Mn8In3Ag3IrRh3 in P2; ML-r²SCAN; cohesive energy with spin-orbit coupling: 3.79 eV/atom
Cs2O4Re in P-1; ML-r²SCAN; cohesive energy with spin-orbit coupling: 4.82 eV/atom
P3Rh2Te2 in C2/m; ML-r²SCAN; cohesive energy with spin-orbit coupling: 4.00 eV/atom
AuBa2Ga3 in Pmm2; ML-r²SCAN; cohesive energy with spin-orbit coupling: 3.31 eV/atom
Ge2LaPtSr in P4/mmm; ML-r²SCAN; cohesive energy with spin-orbit coupling: 4.57 eV/atom
Ag3NiSb2 in C2/m; ML-r2SCAN+rVV10; cohesive energy with spin-orbit coupling: 3.25 eV/atom
Al6CoIr5 in Cmmm; ML-r²SCAN; cohesive energy with spin-orbit coupling: 5.80 eV/atom
Au7Fe4Mg16RhZn6 in Cmc2_1; ML-r²SCAN; cohesive energy with spin-orbit coupling: 2.76 eV/atom
CCoV3 in Imma; ML-r²SCAN; cohesive energy with spin-orbit coupling: 5.60 eV/atom
Ni6Sn2PdSe16 in P4/mmm; ML-r²SCAN; cohesive energy with spin-orbit coupling: 3.41 eV/atom
Br8Ti5 in Cm; ML-r2SCAN+rVV10; cohesive energy with spin-orbit coupling: 3.94 eV/atom
B4Bi5Mg2O23Ta3 in Pnc2; ML-r2SCAN+rVV10; cohesive energy with spin-orbit coupling: 5.83 eV/atom
Ga4LaPd in Cmcm; ML-r²SCAN; cohesive energy with spin-orbit coupling: 3.81 eV/atom
Hf2Mn2Pd2Sb2Zr in P-3m1; ML-r²SCAN; cohesive energy with spin-orbit coupling: 4.68 eV/atom
Fe4Ge6Hf in I-42m; ML-r²SCAN; cohesive energy with spin-orbit coupling: 4.31 eV/atom
Lu2O9W2 in Cmc2_1; ML-r²SCAN; cohesive energy with spin-orbit coupling: 6.74 eV/atom